Estimates, from a fitted model

Columns: ML-estimated fundamental band gap [eV]; ML-estimated Debye temperature [K]; ML-estimated mean atomic volume [Å³]; ML-estimated formation enthalpy [eV/atom]; ML-estimated dielectric constant ε_∞
Na₀.₈Li₀.₂GdS₂: 3.56 284 23 -2.05 5.1
BiNaO₆Te₂: 3.29 250 16.0 -1.32 4.4
C₂InLiO₆: 5.23 483 10.2 -1.82 2.9
Si0.99Ge0.01O2: 8.63 578 12.9 -3.14 2.3
LiInS₁.₉Te₀.₁: 3.17 274 23 -1.07 4.6
GaAs0.3Sb0.7: 0.68 289 27 -0.27 14
WS₀.₄₃Se₁.₅₇: 1.77 235 19.8 -0.69 12
Ba0.08Ti4Pb1.92O9F2: 3.05 404 12.5 -2.90 5.3